formula  functional  remark  E_v(film) - E_v(substrate) [eV]
P42/ncm AuBr(001) on F-43m CdTe(110)  ML-r²SCAN+rVV10 with HSE06 band edges  -  -0.35
wurtz-stannite Cu2ZnSiS4(010)/c-BN(111)B heterojunction  ML-r²SCAN+rVV10 with HSE06 band edges  -  0.23
α-Nd2S3(100)/cubic BaSnO3(100) heterojunction  ML-r²SCAN+rVV10 with HSE06 band edges  4f levels left out  1.91
monoclinic Zn3Mo2O9(001)/trigonal CaMg2N2(0001) heterojunction  ML-r²SCAN+rVV10 with HSE06 band edges  -  -2.54
tetragonal ZrO2(100)/cubic AlAs(110) heterojunction  ML-r²SCAN+rVV10 with HSE06 band edges  -  -3.83
cubic KCl(100)/cubic Bi4Si3O12(110) heterojunction  ML-r²SCAN+rVV10 with HSE06 band edges  -  -0.52
F-43m GaP(100) on P4/nmm WO3(001)  ML-r²SCAN+rVV10 with HSE06 band edges  -  1.95
orthorhombic TaVO5(100)/cubic Bi2Sn2O7(110) heterojunction  ML-r²SCAN+rVV10 with HSE06 band edges  -  -1.24
orthorhombic Rb2S3(010)/monoclinic Ta2O5(110) heterojunction  ML-r²SCAN+rVV10 with HSE06 band edges  -  2.12
orthorhombic BaTiO3(010)/orthorhombic LaGaO3(100) heterojunction  ML-r²SCAN+rVV10 with HSE06 band edges  -  0.09
rhombohedral RbSmSe2(0001)/orthorhombic Sr2Sn(101) heterojunction  ML-r²SCAN+rVV10 with HSE06 band edges  4f levels left out  -1.73
cubic ZnAl2O4(100)/cubic NaBr(100) heterojunction  ML-r²SCAN+rVV10 with HSE06 band edges  -  -0.76
hexagonal Sr3GaN3(0001)/monoclinic As2Te3(001) heterojunction  ML-r²SCAN+rVV10 with HSE06 band edges  -  -0.80
monoclinic La2Si2O7(001)/cubic SnTe(100) heterojunction  ML-r²SCAN+rVV10 with HSE06 band edges  -  -4.08
hexagonal Na3P(0001)/hexagonal K3Sb(0001) heterojunction  ML-r²SCAN+rVV10 with HSE06 band edges  -  -0.18
C2/c LiTa3O8(110) on I222 Ag2BaSnS4(001)  ML-r²SCAN+rVV10 with HSE06 band edges  -  -3.82